Estimates from a network trained on simulations for real and hypothetical materials (not calculations):

Zr4C2SbAs (P-6m2) was studied in ML-r²SCAN, where its volume-normalised absorption cross-section of a small spherical particle in water over 400–700 nm equals 16.9 μm²/μm³.

Within ML-r²SCAN, Mn2Pt (#139) is found to have a volume-normalised absorption cross-section of a small spherical particle in water over 400–700 nm of 10.3 μm²/μm³.

Ta6VMo (#38) was studied in ML-r²SCAN, where its volume-normalised absorption cross-section of a small spherical particle in water over 400–700 nm equals 13.7 μm²/μm³.

Nd3B2As2N2 (#71) was studied in ML-r²SCAN, where its volume-normalised absorption cross-section of a small spherical particle in water over 400–700 nm equals 10.5 μm²/μm³.

Within ML-r²SCAN, La2CdSn2 (#12) is found to have a volume-normalised absorption cross-section of a small spherical particle in water over 400–700 nm of 13.7 μm²/μm³.

tantalum phosphide (TaP) (#194) was studied in ML-r²SCAN, where its volume-normalised absorption cross-section of a small spherical particle in water over 400–700 nm equals 13.0 μm²/μm³.

Within ML-r²SCAN, TiMnNbFeMoRu2 (#99) is found to have a volume-normalised absorption cross-section of a small spherical particle in water over 400–700 nm of 7.98 μm²/μm³.

Within ML-r²SCAN, BaCa2Pd2 (#127) is found to have a volume-normalised absorption cross-section of a small spherical particle in water over 400–700 nm of 25.0 μm²/μm³.

Within ML-r²SCAN, Sc2Au8Ga (#71) is found to have a volume-normalised absorption cross-section of a small spherical particle in water over 400–700 nm of 17.1 μm²/μm³.

Within ML-r²SCAN, Sr2Ni9B6 (#167) is found to have a volume-normalised absorption cross-section of a small spherical particle in water over 400–700 nm of 20.0 μm²/μm³.

Within ML-r²SCAN, Pd2AuCd8 (Immm) is found to have a volume-normalised absorption cross-section of a small spherical particle in water over 400–700 nm of 19.1 μm²/μm³.

Pt3AuAs8 (#148) was studied in ML-r²SCAN, where its volume-normalised absorption cross-section of a small spherical particle in water over 400–700 nm equals 7.59 μm²/μm³.

SrCa2Cu2 (P4/mbm) was studied in ML-r²SCAN, where its volume-normalised absorption cross-section of a small spherical particle in water over 400–700 nm equals 40.0 μm²/μm³.

Within ML-r²SCAN, Ni14SnGe2Sb6Rh7 (#164) is found to have a volume-normalised absorption cross-section of a small spherical particle in water over 400–700 nm of 17.3 μm²/μm³.

TmCuGe (#194) was studied in ML-r2SCAN+rVV10, where its volume-normalised absorption cross-section of a small spherical particle in water over 400–700 nm equals 20.8 μm²/μm³.

La5PdGa2 (Pbam) was studied in ML-r²SCAN, where its volume-normalised absorption cross-section of a small spherical particle in water over 400–700 nm equals 21.1 μm²/μm³.